Estimates, from a fitted model

Columns: ML-estimated average atomic volume [Å^3]; ML-estimated melting point [kelvin]; ML-estimated thermal conductivity [W/(m K)]
HfC6S2N2Cl6F16 (No. 14) = 18.00 329 1.3
Na2GeH8Br3Cl2O4 (No. 2) = 15.76 503 0.9
Cs3Co5O9 = 17.00 1329 3.6
K2Ce3Sn2As5 = 28.7 1457 1.3
NaBi(GeO3)2 = 13.77 1200 1.7
AgCa2F5 = 14.04 1271 2.0
PrBiMoO6 = 14.50 1487 1.5
ScAs6Fe6 = 14.30 1371 2.9
Y3CoGaO7 = 12.77 2102 2.9
Sr2Ga2SiH2S8 = 21.2 1088 1.1
Sr3AuN = 27.3 1222 10
Eu2Ti5N8 = 11.57 2142 6.0
LaSbBr2O2 = 21.7 1064 1.2
PrPt2Si1.8Ge0.2 = 17.69 1935 16
CuV2Li8CN2O5 = 9.86 1311 3.1
SrMgO2 = 13.43 2241 5.7
K2GeTa6O18 = 13.41 1834 2.4
NdP2H2NO6 = 11.77 1028 1.6
Ce3P5Pd6 = 17.45 1591 7.3
KHoSe2 = 28.5 1743 2.8
AuAlO2 = 11.27 1915 14
Sr3BH10NF4 = 10.90 758 1.2
La3Be2P6 (No. 12) = 20.1 1758 2.7
VH16Rh6S2OF2 = 9.17 702 3.4
ZnF2Pd2Cl3O2 = 17.68 682 2.1
Na3FeC6O6 = 14.29 854 2.8
Rb2BaMnTi2O8 = 15.40 1473 1.3
La4PrSc3O12 = 13.96 2420 2.5
AgAuSn2Te4 = 28.3 783 0.52
H2Lu2Mo3O17Se2 = 12.96 1084 1.8
Zr6Mn3As2H26C6O8 = 10.07 894 2.4
CsTiP1.95As0.05S8 = 26.2 910 1.0